Approximate values from a learned model for known or invented materials (not simulated directly)

[ML-DFT-r2SCAN] Zr3NiGa5 [P-62m]: imaginary part of the dielectric function at 633 nm = 23
[ML-DFT-r2SCAN] KNb4Se5F [P4/mmm]: imaginary part of the dielectric function at 633 nm = 10
[ML-DFT-r2SCAN] FeCoNiGa [F-43m]: imaginary part of the dielectric function at 633 nm = 23
[ML-DFT-r2SCAN] Ni4PtCu [Cmmm]: imaginary part of the dielectric function at 633 nm = 21
[ML-DFT-r2SCAN] Ca3Ni6RuB2 [R-3m]: imaginary part of the dielectric function at 633 nm = 17
[ML-DFT-r2SCAN] Y3Ir2Ni2As4 [Immm]: imaginary part of the dielectric function at 633 nm = 15
[ML-DFT-r2SCAN] Mg2Sn (dimagnesium stannide) [P-62m]: imaginary part of the dielectric function at 633 nm = 42
[ML-DFT-r2SCAN] Ni3Ga2Sn2 [R-3]: imaginary part of the dielectric function at 633 nm = 22